These calculated values have been blurred a little, so none is exact

[approximate HSE06] zircon, ZrSiO4, Al on Si's site next to Y on Zr's site: ε(0/-1) referenced to the valence band edge = 0.25 eV
[approximate HSE06] m-ZrO2, missing O atom (remark: at or just beyond a band edge in HSE06): (-1/-2) level measured from the valence band maximum = 4.98 eV